Crystal	Symmetry	Method	r²SCAN orientation-averaged coefficient of linear thermal expansion at 300 K [ppm/K]
AgLiN2	Pnma	ML-r2SCAN, quasi-harmonic to first order	24.8
TlAuS	Cmce	ML-r2SCAN+rVV10, quasi-harmonic to first order	19.4